Short answer: ML-estimated thermal conductivity of Yb6CrS12 is 3.70 W/(m K).